ML estimates (not simulated directly)

## Zn₂PtO₄ (Pbca)
ML-r2SCAN results
heat capacity per unit mass at constant volume and 298 K: 0.34 J/(g K)

## MgSe (P4/nmm)
ML-r2SCAN+rVV10 results
heat capacity per unit mass at constant volume and 298 K: 0.45 J/(g K)

## TlAlAs₂S₅ (P3)
ML-r2SCAN+rVV10 results
heat capacity per unit mass at constant volume and 298 K: 0.37 J/(g K)

## NaSr5GeSe5 (P-42m)
ML-r2SCAN results
heat capacity per unit mass at constant volume and 298 K: 0.31 J/(g K)